These calculated values have been blurred a little, so none is exact

At the approximate HSE06 level, Sc on the Hf sublattice as a nearest neighbour of Sc occupying one Hf site in monoclinic HfO2 shows a transition level below conduction band (0/-2) of 4.36 eV.